Formula	Symmetry	Method	Result
SrZnAu4	C2/m	ML-DFT (r2SCAN)	cohesive energy 3.29 eV/atom
W2AlSi3	P3112	ML-r2SCAN+rVV10	highest plasma frequency 3.55 eV
YTiIn9Mo4Pt13	Pmm2	ML-DFT (r2SCAN)	unscreened plasma energy of free electrons 3.01 eV
Au3ScBi2	I4/mmm	ML-DFT (r2SCAN)	interband ε2 (0.5 eV) 79
rhombohedral Be2Al2Zn2N	R-3m	ML-DFT (r2SCAN)	widest phonon gap 117 cm-1
triclinic C9H6FeO8	P-1	ML-r2SCAN + spin-orbit coupling	valence spin splitting 0.00 meV
hexagonal TaS2(0001)/cubic FeSi(100)	-	ML-r2SCAN+rVV10	shortest distance across 2.18 Å
Zr3In2	P42/mnm	ML-DFT (r2SCAN)	vibrational free energy (1000 K) -448 meV/atom
triclinic Dy11Y5O24	P1	ML-DFT (r2SCAN)	volume 14.8 Å³ per atom
SrGeAs2	C2/c	ML-r2SCAN+rVV10	predicted least direct gap with spin-orbit coupling 0.83 eV
hexagonal BeO(10-10)/cubic Si(111), coincidence cell 3	-	ML-r2SCAN+rVV10	interface dipole -1.23 eV
orthorhombic NbAg2Ir	Cmcm	ML-DFT (r2SCAN)	lowest plasma frequency 2.65 eV